- interface between NbPt2 and α-Ga2O3(0001): ML-r2SCAN meta-GGA interfacial energy γ 1.5 J/m²